crystal, method, remark, work of separation (WoS) [J/m²]
P4/mmm FePt (001)/P63/mmc Nb2AlC (0001) stack, ML-r2SCAN+rVV10, this method failed a lab check, 5.54